Learned estimates of DFT results for materials that may not exist (not first-principles results)

Mg4Cd2Te3O3 [I4_1/acd]
functional: ML-DFT (r2SCAN)
remark: without LO-TO splitting
highest-frequency Γ mode without LO–TO splitting: 555 cm-1

CoTa3(PO4)6 [P1]
functional: ML-r²SCAN+U
remark: without LO-TO splitting
highest-frequency Γ mode without LO–TO splitting: 1296 cm-1

Zr3Ti2Ir4Rh8 [Pm-3n]
functional: ML-DFT (r2SCAN)
remark: without LO-TO splitting
highest-frequency Γ mode without LO–TO splitting: 249 cm-1

AgCu2ZnS4 [I-42m]
functional: ML-DFT (r2SCAN)
remark: without LO-TO splitting
highest-frequency Γ mode without LO–TO splitting: 340 cm-1

GaZnInS4 [Imma]
functional: ML-DFT (r2SCAN)
remark: without LO-TO splitting
highest-frequency Γ mode without LO–TO splitting: 367 cm-1

SrZnSi2O6 [C2/c]
functional: ML-DFT (r2SCAN)
remark: without LO-TO splitting
highest-frequency Γ mode without LO–TO splitting: 1036 cm-1

ZnAl2S2Se2 [C2]
functional: ML-r²SCAN+rVV10
remark: without LO-TO splitting
highest-frequency Γ mode without LO–TO splitting: 440 cm-1

MgPdF4 [I4/mcm]
functional: ML-r²SCAN+rVV10
remark: without LO-TO splitting
highest-frequency Γ mode without LO–TO splitting: 565 cm-1

Gd2Sn4O11 [C2/c]
functional: ML-DFT (r2SCAN)
remark: without LO-TO splitting
highest-frequency Γ mode without LO–TO splitting: 738 cm-1

Cd2GeON2 [Cc]
functional: ML-r²SCANh
remark: without LO-TO splitting
highest-frequency Γ mode without LO–TO splitting: 814 cm-1

CaMo2O7 [P2_1]
functional: ML-r²SCAN+rVV10
remark: without LO-TO splitting
highest-frequency Γ mode without LO–TO splitting: 998 cm-1

CeTh2S6 [P-1]
functional: ML-r²SCAN+rVV10
remark: without LO-TO splitting
highest-frequency Γ mode without LO–TO splitting: 327 cm-1

KRb3Al4O8 [Fd-3m]
functional: ML-r²SCANh
remark: without LO-TO splitting
highest-frequency Γ mode without LO–TO splitting: 971 cm-1

NaAs(SO4)2 [C2/m]
functional: ML-r²SCAN+U
remark: without LO-TO splitting
highest-frequency Γ mode without LO–TO splitting: 1312 cm-1

double perovskite Sr2NiUO6
functional: ML-PBEsol+U
remark: without LO-TO splitting
highest-frequency Γ mode without LO–TO splitting: 730 cm-1

Al3S3N [P-1]
functional: ML-DFT (r2SCAN)
remark: without LO-TO splitting
highest-frequency Γ mode without LO–TO splitting: 771 cm-1

rubidium hydrogen sulphate (RbHSO4) [P1]
functional: ML-DFT (r2SCAN)
remark: without LO-TO splitting
highest-frequency Γ mode without LO–TO splitting: 2911 cm-1

Nd2CoMnO6 [I-4]
functional: ML-r²SCAN+U
remark: without LO-TO splitting
highest-frequency Γ mode without LO–TO splitting: 628 cm-1

V8Zn3Te6O28 [P-1]
functional: ML-HSEsol
remark: without LO-TO splitting
highest-frequency Γ mode without LO–TO splitting: 942 cm-1

K3Mn2Ga2Cl13 [I4/mcm]
functional: ML-r²SCAN+U+rVV10
remark: without LO-TO splitting
highest-frequency Γ mode without LO–TO splitting: 378 cm-1

Co2InSe2 [I4/mmm]
functional: ML-r²SCAN+rVV10
remark: without LO-TO splitting
highest-frequency Γ mode without LO–TO splitting: 262 cm-1

Ag2HgGeO4 [I-42m]
functional: ML-DFT (r2SCAN)
remark: without LO-TO splitting
highest-frequency Γ mode without LO–TO splitting: 704 cm-1

Nd2Mo2O7 [I4_1/a]
functional: ML-r²SCAN+U
remark: without LO-TO splitting
highest-frequency Γ mode without LO–TO splitting: 702 cm-1

CuCoPtO4 [Imma]
functional: ML-DFT (r2SCAN)
remark: without LO-TO splitting
highest-frequency Γ mode without LO–TO splitting: 642 cm-1